Likewise, ErAsO₄ possesses an ML-estimated highest optical phonon frequency of 880 cm⁻¹.
- K6ZnSe4 (space group P63mc): ML-estimated energy gap ~ 2.29 electron volts